Estimates, from a fitted model

For each compound: ML-estimated elastic stiffness constant C11 [GPa]; ML-estimated modulus of compression [GPa]
Mn1.18Co2.82 = 202 156
C0.7Ni0.3O = 99 39.8
Rb3MnCl5 = 34.3 18.2
cubic Y2MnO4 (Fd-3m) = 200 144
ZrAu = 193 141
Nb0.86Mo0.14 = 260 179
calcium thiosilicate (Ca2SiS4) = 65 47.0
Dy2SeS2 = 115 68
Hf3CrN5 = 379 232
Ho2Hf0.2Ti1.8O7 = 345 198
hexagonal Fe2O9S3 (P6_3/m) = 76 36.6
Y0.9Tb0.1 = 72 40.9
LiAl0.03Zn0.97 = 58 43.1
Rb2SI6 = 18.7 13.5
tetragonal Tl2TiCl6 (I4/mmm) = 27.0 19.8
Zr11Ir4 = 164 128
Si0.9Ge0.1O2 = 86 45.1
SrTmZnFeO5 = 233 137
Fe2.8665Co0.0585Ca0.081Mg0.069Al1.9Si3O12 = 301 179
indium(III) chloride (InCl3) = 31.2 13.4
EuFe5 = 138 99
Cs0.98Rb0.02O1.87 = 28.0 18.3
Gd0.3Y1.7O3 (Ia-3) = 224 145
CrRuGe = 275 180